Machine-learning estimates, not calculations

According to surrogate r2SCAN+rVV10, P6₃/mmc SrAgP (10-12)/Cmcm KCuO₂ (010) has an ideal work of separation (W_sep) of 0.91 J/m2.
According to surrogate r2SCAN+rVV10, I-42m Zr3GeO8(001) on Pnma NdBO3(101) has an ideal work of separation (W_sep) of 1.48 J/m2.
According to surrogate r2SCAN+rVV10, P-6m2 MoC (10-10)/C2/c SrAl₄O₇ (100) (remark: this method failed a lab check: work of separation) has an ideal work of separation (W_sep) of 0.64 J/m2.
At the surrogate r2SCAN+rVV10 level, the interface between Ni (001) and N-ended Ti₃AlN (001) (remark: this method has passed no lab check, and failed one on pairs that react) shows a separation work of 4.01 J/m2.
According to surrogate r2SCAN+rVV10, Fm-3m NdTe (100)/P4₂/mnm GeO₂ (100) (remark: this method failed a lab check: work of separation) has an ideal work of separation (W_sep) of 1.56 J/m2.
At the surrogate r2SCAN+rVV10 level, the interface between Sc (0001) and ZrSi (210) (remark: this method has passed no lab check, and failed one on pairs that react) shows a separation work of 3.21 J/m2.
At the surrogate r2SCAN+rVV10 level, P6₃/m Nb₃Se₄ (10-10)/R-3m Pt₂Te₃ (0001) shows an ideal work of separation (W_sep) of 0.85 J/m2.
According to surrogate r2SCAN+rVV10, P6₃/mmc V₂AlC (0001)/P-3m1 BaMg₂P₂ (0001) (remark: this method failed a lab check: work of separation) has an ideal work of separation (W_sep) of 2.43 J/m2.
At the surrogate r2SCAN+rVV10 level, Pbcn W₂C (111)/P6/mmm LaZn₅ (11-21) shows an ideal work of separation (W_sep) of 3.41 J/m2.
According to surrogate r2SCAN+rVV10, R-3 Mo₃Te₄ (10-11)/C2/m TaSb₂ (20-1) has an ideal work of separation (W_sep) of 0.72 J/m2.
According to surrogate r2SCAN+rVV10, Fm-3m NiSi2(111) on Pm-3n Cr3Si(110) has an ideal work of separation (W_sep) of 4.67 J/m2.
According to surrogate r2SCAN+rVV10, Pm-3n Cr3Si(110) on P42/mnm GeO2(110) (remark: this method failed a lab check: work of separation) has an ideal work of separation (W_sep) of 2.98 J/m2.